Pd6GaAl5 (space group Immm) by ML-DFT (r2SCAN) => plasma frequency ωp 7.5 eV
HfSiS/1L ZrS2 contact by ML-r2SCAN+rVV10 => unrelaxed work of separation W_sep 0.3 J m-2
Ca3Si4P6 (space group No. 11), point defect O_{P} by ML-hybrid DFT (HSE06) (remark: further charges may be stable) => (0/-1) level relative to the valence band maximum 1.1 eV
P-3m1 CaI2(0001) on P63/mmc MoTe2(0001) by ML-r2SCAN+rVV10 (remark: this method failed a lab check) => ideal work of separation 0.2 J m-2
Rh3O2Si (space group No. 174), (20-21)-oriented surface by ML-DFT (r2SCAN) => surface energy γ 1.4 J m-2
Ca5ScIn4 (space group No. 123), (110)-oriented surface by ML-DFT (r2SCAN) => vacuum work function 3.2 eV
SiBrCl2 (space group No. 14), (100)-oriented surface, from the bulk band edges by ML-r2SCAN+rVV10 => ionization energy 7.4 eV
Zr4NiP (space group No. 124) by ML-DFT (r2SCAN) (remark: without LO-TO splitting) => highest Γ-point phonon frequency 299 cm-1
amorphous Zr61Hf17Al16La6 oxynitride with 38% N by ML-r2SCAN with HSE06's shift (remark: a learned potential made the glass; this method failed a lab check) => estimated E_Tauc 3.4 eV
Ga3AlN4 (space group P-43m), Si on Ga's site by ML-hybrid DFT (HSE06) (remark: further charges may be stable) => (+1/0) level relative to the valence band maximum 3.6 eV
YOF(0001) [R-3m]/Li3P(10-11) [P63/mmc] interface by ML-r2SCAN+rVV10 with HSE06 band edges => valence band discontinuity ΔEv (positive if higher in YOF) -4.2 eV
HfZr2Sn3O12 (space group No. 30) by ML-DFT (r2SCAN) => electron effective mass m* 0.4 m0